Estimated by a model fitted to DFT

Within ML-estimated r2SCAN+rVV10, yttrium(0001) bonded to V-terminated vanadium aluminum carbide (0001) (remark: this method has passed no lab check, and failed one on pairs that react) is found to have a work of separation of 3.2 J m-2.
Within ML-estimated r2SCAN+rVV10, pentavanadium trisilicide (100) [I4/mcm] on yttrium monosilicide (111) [Cmcm] is found to have a work of separation of 3.09 J m-2.
Within ML-estimated r2SCAN+rVV10, niobium(110) [Im-3m] on titanium(10-11) [P63/mmc] is found to have a work of separation of 4.25 J m-2.
Within ML-estimated r2SCAN+rVV10, HoHg(110) [Pm-3m] on cadmium fluoride (110) [Fm-3m] (remark: this method failed a lab check: work of separation) is found to have a work of separation of 2.74 J m-2.
Within ML-estimated r2SCAN+rVV10, rhenium(0001) bonded to baddeleyite-type hafnium oxide (111) (remark: this method failed a lab check: a work of adhesion's change between two substrates) is found to have a work of separation of 1.51 J m-2.
Within ML-estimated r2SCAN+rVV10, P-3m1 Co2AlSi2(11-20) on Pnma SrSnO3(001) (remark: this method failed a lab check: work of separation) is found to have a work of separation of 1.88 J m-2.
dizirconium silicide (101) [I4/mcm] on hafnium silicate (101) [I41/amd] was studied in ML-estimated r2SCAN+rVV10 (remark: this method failed a lab check: work of separation), where its work of separation equals 2.4 J m-2.
Within ML-estimated r2SCAN+rVV10, P21/m TaS3(10-2) on C2/m TiO(20-1) is found to have a work of separation of 1.64 J m-2.
Within ML-estimated r2SCAN+rVV10, Fd-3m Lu2Ti2O7(100) on Pnma Sr3SiO(010) is found to have a work of separation of 2.26 J m-2.
Within ML-estimated r2SCAN+rVV10, tantalum nitride (10-10) [P-6m2] on strontium disulfide (112) [I4/mcm] (remark: this method failed a lab check: work of separation) is found to have a work of separation of 0.96 J m-2.
P-6m2 WN(10-10) on Pnnm RuAs2(010) was studied in ML-estimated r2SCAN+rVV10 (remark: this method failed a lab check: work of separation), where its work of separation equals 1.1 J m-2.
titanium aluminide (001) [P4/mmm] on scandium phosphate (110) [I41/amd] was studied in ML-estimated r2SCAN+rVV10 (remark: this method failed a lab check: work of separation), where its work of separation equals 1.75 J m-2.
Zr2Ni(110) [I4/mcm] on SrTiN2(001) [P4/nmm] was studied in ML-estimated r2SCAN+rVV10 (remark: this method failed a lab check: work of separation), where its work of separation equals 1.74 J m-2.
P21/m Ir4Si5(001) on F-43m CdS(110) was studied in ML-estimated r2SCAN+rVV10 (remark: this method failed a lab check: work of separation), where its work of separation equals 1.46 J m-2.
Within ML-estimated r2SCAN+rVV10, tin(100) [I41/amd] on AuZn(110) [Pm-3m] is found to have a work of separation of 1.4 J m-2.
Within ML-estimated r2SCAN+rVV10, I41md TaP(101) on I-42d AgGaTe2(101) (remark: this method failed a lab check: work of separation) is found to have a work of separation of 1.56 J m-2.